Learned estimates of DFT results.

crystal	space group	functional	average speed of sound [km s⁻¹]
SnBi3(PO4)6	P1	ML-r2SCAN+U	2.7
Sc2NiAs	Amm2	ML-r²SCAN	3.9